InGeTe [R3̄m] was studied in ML-r2SCAN+rVV10, where its estimated E_g (direct) equals 0.27 eV.
V2AuIn7 [P4mm] was studied in ML-DFT-r2SCAN, where its plasmonic quality factor −ε_1/ε_2 at 633 nm equals 0.10.